Output of a DFT surrogate for possibly hypothetical materials.

* TaTi2Pd6W2 (R-3m): ML-r2SCAN bulk modulus B_0 212 GPa
* CaPt2MgGe (P4/nmm): ML-r2SCAN bulk modulus B_0 101 GPa